Machine-learning estimates, not calculations

Q: What does ML-estimated HSE06 give for the Ru–F complex (Ru_Si–F_i) in 4H-silicon carbide (remark: shallow levels aren't counted)?
A: The (+1/0) CTL above the VBM is 1.34 eV.

Q: What does ML-predicted HSE06 give for Sb on B's site next to Ti on B's site in h-BN in P63/mmc (remark: shallow levels aren't counted)?
A: The (+1/0) CTL above the VBM is 2.86 eV.